MgSiO₃/GaAs was studied in ML-r2SCAN with hybrid band edges (remark: a learned potential made the glass; this method failed a lab check), where its electron barrier equals 2.87 eV.
Within ML-r2SCAN with hybrid band edges, Zn₀.₇Nb₀.₃Se₁.₄₅/InP (remark: a learned potential made the glass; this method failed a lab check) is found to have an electron barrier of 1.33 eV.
Zr₀.₉Si₀.₁O₁.₄₅N₀.₃₆/4H-SiC was studied in ML-r2SCAN with hybrid band edges (remark: a learned potential made the glass; this method failed a lab check), where its electron barrier equals 0.05 eV.
Nd₀.₈Tm₀.₂O₁.₀₉N₀.₂₇/GaN was studied in ML-r2SCAN with hybrid band edges (remark: a learned potential made the glass; this method failed a lab check; 4f levels left out), where its electron barrier equals 0.87 eV.
Within ML-r2SCAN with hybrid band edges, Nb₀.₉Zr₀.₁O₂.₄₅/SiGe (remark: a learned potential made the glass; this method failed a lab check) is found to have an electron barrier of 0.48 eV.
Ge₀.₆Ba₀.₄O₁.₆/4H-SiC was studied in ML-r2SCAN with hybrid band edges (remark: a learned potential made the glass; this method failed a lab check), where its electron barrier equals 0.24 eV.
CaₓSr₁₋ₓO (x = 0.6)/InAlAs₂ was studied in ML-r2SCAN with hybrid band edges (remark: a learned potential made the glass; this method failed a lab check), where its electron barrier equals 1.17 eV.
Within ML-r2SCAN with hybrid band edges, Hf₀.₇B₀.₃O₁.₈₅/monolayer MoSe₂ (remark: a learned potential made the glass; this method failed a lab check) is found to have an electron barrier of 1.95 eV.
In₀.₉Hf₀.₁O₁.₅₅/Si was studied in ML-r2SCAN with hybrid band edges (remark: a learned potential made the glass; this method failed a lab check), where its electron barrier equals -1.28 eV.
amorphous Si0.8Er0.2O1.9 on monolayer WS2 was studied in ML-r2SCAN with hybrid band edges (remark: a learned potential made the glass; this method failed a lab check; 4f levels left out), where its electron barrier equals 2.43 eV.
Mg₀.₅B₀.₅O₁.₇₁N₀.₁₉/4H-SiC was studied in ML-r2SCAN with hybrid band edges (remark: a learned potential made the glass; this method failed a lab check), where its electron barrier equals 1.61 eV.
Within ML-r2SCAN with hybrid band edges, amorphous Zn0.9Hf0.1O1.1 on GaN (remark: a learned potential made the glass; this method failed a lab check) is found to have an electron barrier of -0.42 eV.
Within ML-r2SCAN with hybrid band edges, Sc₂Sr₂O₅/4H-SiC (remark: a learned potential made the glass; this method failed a lab check) is found to have an electron barrier of 0.14 eV.
Within ML-r2SCAN with hybrid band edges, Er₂Si₂O₇/4H-SiC (remark: a learned potential made the glass; this method failed a lab check; 4f levels left out) is found to have an electron barrier of 1.58 eV.
Within ML-r2SCAN with hybrid band edges, Al₀.₆Ge₀.₄O₁.₇/4H-SiC (remark: a learned potential made the glass; this method failed a lab check) is found to have an electron barrier of 0.40 eV.
Within ML-r2SCAN with hybrid band edges, Sc₂Zn₂O₅/4H-SiC (remark: a learned potential made the glass; this method failed a lab check) is found to have an electron barrier of -0.48 eV.
Within ML-r2SCAN with hybrid band edges, Lu₂O₃/GaSb (remark: a learned potential made the glass; this method failed a lab check) is found to have an electron barrier of 2.12 eV.
Within ML-r2SCAN with hybrid band edges, Dy₂O₃/monolayer WS₂ (remark: a learned potential made the glass; this method failed a lab check; 4f levels left out) is found to have an electron barrier of 2.91 eV.
Dy₀.₈Hf₀.₂O₁.₆/GaN was studied in ML-r2SCAN with hybrid band edges (remark: a learned potential made the glass; this method failed a lab check; 4f levels left out), where its electron barrier equals 1.44 eV.
Sn₀.₆Ta₀.₄O₂.₂/GaN was studied in ML-r2SCAN with hybrid band edges (remark: a learned potential made the glass; this method failed a lab check), where its electron barrier equals 0.03 eV.
Within ML-r2SCAN with hybrid band edges, amorphous Al0.7Ga0.3O1.5 on GaN (remark: a learned potential made the glass; this method failed a lab check) is found to have an electron barrier of 1.74 eV.
Tm₂O₃/monolayer MoS₂ was studied in ML-r2SCAN with hybrid band edges (remark: a learned potential made the glass; this method failed a lab check; 4f levels left out), where its electron barrier equals 3.28 eV.
Within ML-r2SCAN with hybrid band edges, Sc₂Ti₂O₇/monolayer WSe₂ (remark: a learned potential made the glass; this method failed a lab check) is found to have an electron barrier of 0.50 eV.
amorphous Nb0.8Hf0.2O2.4 on Ge was studied in ML-r2SCAN with hybrid band edges (remark: a learned potential made the glass; this method failed a lab check), where its electron barrier equals 1.21 eV.
amorphous Mg2Ta2O7 on GaN was studied in ML-r2SCAN with hybrid band edges (remark: a learned potential made the glass; this method failed a lab check), where its electron barrier equals 1.67 eV.
Al₀.₉Sc₀.₁O₀.₉₁P₀.₃₉/4H-SiC was studied in ML-r2SCAN with hybrid band edges (remark: a learned potential made the glass; this method failed a lab check), where its electron barrier equals 0.76 eV.
Si₀.₈Al₀.₂O₁.₉/InAs was studied in ML-r2SCAN with hybrid band edges (remark: a learned potential made the glass; this method failed a lab check), where its electron barrier equals 5.07 eV.
Si₀.₆Ge₀.₄O₀.₉₇N₀.₄₂/Si was studied in ML-r2SCAN with hybrid band edges (remark: a learned potential made the glass; this method failed a lab check), where its electron barrier equals 1.68 eV.
Within ML-r2SCAN with hybrid band edges, amorphous Hf0.9Zn0.1O1.63N0.18 on monolayer WS2 (remark: a learned potential made the glass; this method failed a lab check) is found to have an electron barrier of 1.86 eV.
Si₀.₈Sb₀.₂O₂.₁/InP was studied in ML-r2SCAN with hybrid band edges (remark: a learned potential made the glass; this method failed a lab check), where its electron barrier equals 2.80 eV.
Within ML-r2SCAN with hybrid band edges, B₀.₇Si₀.₃O₁.₆₅/monolayer MoSe₂ (remark: a learned potential made the glass; this method failed a lab check) is found to have an electron barrier of 3.12 eV.
Si₀.₇Y₀.₃O₁.₁₃N₀.₄₈/4H-SiC was studied in ML-r2SCAN with hybrid band edges (remark: a learned potential made the glass; this method failed a lab check), where its electron barrier equals 1.74 eV.